Task: estimate the ML-r²SCAN result for the interface between Al<sub>3</sub>Ga and a-ZrO<sub>2</sub>, with 4.5 O/nm² at the interface (remark: a learned potential made the glass).
Answer: unrelaxed W<sub>ad</sub> 3.3 J/m2

Task: estimate the ML-HSE06 result for monoclinic Hf<sub>2</sub>N<sub>2</sub>S (C2/c, #15).
Answer: predicted energy gap 2.7 eV

Task: estimate the ML-r2SCAN on a learned potential's paths result for Tb vacancy diffusion in tetragonal TbCoSi (P4/nmm, #129) (path: the easiest).
Answer: diffusion energy barrier 2.0 eV

Q: What does ML-r²SCAN give for hexagonal Sr<sub>2</sub>Si<sub>12</sub>Pt<sub>7</sub> (P-6, #174)?
A: The bulk modulus K is 144 GPa.

Q: What does ML-r2SCAN+rVV10 give for 43SnO<sub>2</sub>-43ZnO-14TiO<sub>2</sub> glass (mol%) (remark: a learned potential made the glass)?
A: The Young's modulus is 116 GPa.

Task: estimate the ML-HSE06 + spin-orbit coupling result for CdTe/AlSb on InP(001) (remark: this method failed a lab check).
Answer: ΔE<sub>c</sub> (second layer relative to the first layer) 0.3 eV

Task: estimate the ML-r²SCAN result for Hf4Ir5Sb5 (I-4).
Answer: static k value 21

Q: What does ML-r2SCAN+U give for CaMnP2O7 (P-1) (T = 300 K)?
A: The κ<sub>L</sub> (isotopically pure) is 2.0 W/mK.

Q: What does ML-r²SCAN give for the interface between AgNi and a-Al<sub>2</sub>O<sub>3</sub> (remark: a learned potential made the glass)?
A: The unrelaxed W<sub>ad</sub> is 0.6 J/m2.

Q: What does ML-r²SCAN give for monoclinic Zr<sub>6</sub>Sn<sub>2</sub>IrPb<sub>2</sub>O<sub>8</sub> (Cm, #8)?
A: The plasma frequency is 3.2 eV.

Task: estimate the ML-r2SCAN with hybrid band edges result for amorphous Ba0.8Zr0.2O1.2 on InSb (remark: a learned potential made the glass; this method failed a lab check).
Answer: CBO (insulator relative to the semiconductor) 2.6 eV

Q: What does ML-r2SCAN+rVV10 with HSE06 band edges give for a Ba<sub>3</sub>SiO<sub>5</sub> (112) [I4/mcm]/NaMgF<sub>3</sub> (001) [Pnma] stack?
A: The ΔE<sub>v</sub> (film relative to the substrate) is 5.5 eV.

Q: What does ML-r²SCAN give for monoclinic Ti<sub>3</sub>Nb<sub>2</sub>Co<sub>2</sub>(20-1) surface (C2/m, #12)?
A: The workfunction is 3.8 eV.

Q: What does ML-r²SCAN give for amorphous SiO2/HfO2 with an oxide layer of 50% Dy and 50% Zr (remark: a learned potential made the glass; this method failed a lab check; the HfO2 is largely crystalline)?
A: The threshold voltage shift ΔV<sub>th</sub> is -0.23 V.

Task: estimate the ML-r2SCAN+rVV10 result for trigonal K<sub>6</sub>Sn<sub>3</sub>P<sub>2</sub>S<sub>13</sub> (P-3c1, #165) (T/K = 300).
Answer: κ<sub>L</sub> (isotopically pure) 0.5 W/mK

Task: estimate the ML-r2SCAN+rVV10 result for orthorhombic ScInTe<sub>3</sub> (Cmc2<sub>1</sub>, #36).
Answer: Tr(κ<sub>L</sub>)/3 of the isotopically pure material at room temperature (BTE, r2SCAN functional) 2.7 W/mK

Q: What does ML-r2SCAN+rVV10 give for orthorhombic Cs<sub>4</sub>RbMgIn<sub>2</sub>Sb<sub>5</sub> (Imma, #74)?
A: The predicted energy gap is 0.9 eV.

Task: estimate the ML-HSE06 result for the (110) surface of GdSbO4 (C2/c) (from the bulk band edges).
Answer: ionization energy 6.6 eV

Q: What does ML-r²SCAN give for Sr2MgCSb (P4/mmm)?
A: The plasma frequency is 3.2 eV.

Q: What does ML-HSE06 give for tetragonal BaCaLaAsO<sub>6</sub> (P4<sub>2</sub>/nnm, #134)?
A: The predicted energy gap is 5.3 eV.

Task: estimate the ML model of a dielectric-dependent hybrid + spin-orbit coupling result for β-(Al<sub>0.75</sub>Ga<sub>0.25</sub>)<sub>2</sub>O<sub>3</sub>/β-(In<sub>0.125</sub>Ga<sub>0.875</sub>)<sub>2</sub>O<sub>3</sub> (substrate: β-Al<sub>1.5</sub>In<sub>0.5</sub>O<sub>3</sub>(010)) (remark: this method failed a lab check).
Answer: ΔE<sub>c</sub> (second layer relative to the first layer) -1.7 eV

Q: What does ML-r2SCAN with HSE06's shift give for amorphous Si59Al32Li9 oxide (remark: a learned potential made the glass; this method failed a lab check)?
A: The predicted optical band gap (Tauc) is 6.6 eV.

Task: estimate the ML-r²SCAN result for Ag2HfO3 (P31m).
Answer: optical dielectric constant calculated with r2SCAN 5.4

Task: estimate the ML-r2SCAN+rVV10 result for 1L PdS<sub>2</sub>/Zn (0001).
Answer: work per unit area to rigidly separate the interface 0.5 J/m2